Surrogate-model predictions

CsCl-type TmTl (100)/MoSi2-type TaNi2 (110); estimated r²SCAN+rVV10; work of interfacial separation: 3.3 J/m^2
orthorhombic perovskite SrRuO3 (100)/NaTl-type LiGa (110); estimated r²SCAN+rVV10; work of interfacial separation: 2 J/m^2
D03 LaMg3 (100)/tetragonal HfO2 (100); estimated r²SCAN+rVV10 (remark: this method failed a lab check: work of separation); work of interfacial separation: 1.7 J/m^2
cubic TiN (100)/hexagonal K3Sb (10-11); estimated r²SCAN+rVV10 (remark: this method failed a lab check: work of separation); work of interfacial separation: 0.4 J/m^2
C2/m MnPS3(001) on Pmn21 Cu2ZnSiS4(010); estimated r²SCAN+rVV10; work of interfacial separation: 0.3 J/m^2
P21/m HfTe3(001) on Cmce Ba2PdF6(100); estimated r²SCAN+rVV10 (remark: this method failed a lab check: work of separation); work of interfacial separation: 0.1 J/m^2
cubic PtSn2 (111)/NaCl-type HoS (100); estimated r²SCAN+rVV10; work of interfacial separation: 1.2 J/m^2
Sr(001) on HfO2(001) (tetragonal zirconia structure); estimated r²SCAN+rVV10 (remark: this method failed a lab check: a work of adhesion's change between two substrates); work of separation (WoS): 1.1 J/m^2
Cmcm Nb2B3(010) on C2/c Ta2O5(100); estimated r²SCAN+rVV10 (remark: this method failed a lab check: work of separation); work of interfacial separation: 2.4 J/m^2
cubic TiC (100)/hexagonal ZrNi3 (10-11); estimated r²SCAN+rVV10; work of interfacial separation: 3.8 J/m^2
tetragonal CoPt (100)/hexagonal YGa2 (0001); estimated r²SCAN+rVV10; work of interfacial separation: 4.2 J/m^2
P6/mmm NbAu2(10-11) on I4/mmm NbGa3(101); estimated r²SCAN+rVV10; work of interfacial separation: 3 J/m^2
tetragonal NbTe4 (111)/TiSi2 (001) (Fddd); estimated r²SCAN+rVV10; work of interfacial separation: 1.5 J/m^2
hexagonal Ru (10-10)/hexagonal NbSi2 (0001); estimated r²SCAN+rVV10; work of interfacial separation: 5.5 J/m^2
F-43m InAs(100) on P4/nmm CaHCl(001); estimated r²SCAN+rVV10; work of interfacial separation: 0.2 J/m^2
tetragonal NbPd3 (001)/cubic Sc3InN (100); estimated r²SCAN+rVV10; work of interfacial separation: 3.6 J/m^2
Cmce LaOS(201) on R-3m KLaS2(10-14); estimated r²SCAN+rVV10; work of interfacial separation: 0.7 J/m^2
I4/mmm Pt2Si(101) on P212121 BaSiO3(001); estimated r²SCAN+rVV10 (remark: this method failed a lab check: work of separation); work of interfacial separation: 0.7 J/m^2
I4/mcm Cr5B3(112) on Cmcm Pd3S(110); estimated r²SCAN+rVV10; work of interfacial separation: 4 J/m^2
tetragonal Ta2Si (101)/rhombohedral Pd20Te7 (01-12); estimated r²SCAN+rVV10; work of interfacial separation: 3.6 J/m^2
WC-type ZrTe (10-11)/β-WP2 (010); estimated r²SCAN+rVV10; work of interfacial separation: 2.7 J/m^2
fcc Co (110)/CsCl-type HoHg (110); estimated r²SCAN+rVV10; work of interfacial separation: 3 J/m^2
B20 PdGa (110)/β-Ta2N (10-10); estimated r²SCAN+rVV10; work of interfacial separation: 3.1 J/m^2
α-Al (100)/cubic BaNbO3 (110); estimated r²SCAN+rVV10; work of interfacial separation: 1.4 J/m^2
L10 NbIr (100)/B1 KI (110); estimated r²SCAN+rVV10 (remark: this method failed a lab check: work of separation); work of interfacial separation: 0.9 J/m^2
hexagonal WC (10-10)/trigonal TiS2 (0001); estimated r²SCAN+rVV10 (remark: this method failed a lab check: work of separation); work of interfacial separation: 0.6 J/m^2
tetragonal Si3Ge (112) [diamond structure (110)]/tetragonal Ga2AsP (100) [zincblende (110)]; estimated r²SCAN+rVV10; work of interfacial separation: 2.6 J/m^2
tetragonal Cr5B3 (101)/L21 Co2FeAl (110); estimated r²SCAN+rVV10; work of interfacial separation: 4.7 J/m^2
I4/mmm In(101) on P4/mmm TaRu(101); estimated r²SCAN+rVV10; work of interfacial separation: 2.7 J/m^2
Pnma LaInO3(100) on F-43m LiAlGe(110); estimated r²SCAN+rVV10; work of interfacial separation: 2.1 J/m^2
tetragonal MgF2 (110)/tetragonal BiOI (001); estimated r²SCAN+rVV10; work of interfacial separation: 0.2 J/m^2
Hf(0001) on ZnO(10−10) (wurtzite structure); estimated r²SCAN+rVV10 (remark: this method failed a lab check: a work of adhesion's change between two substrates); work of separation (WoS): 2.9 J/m^2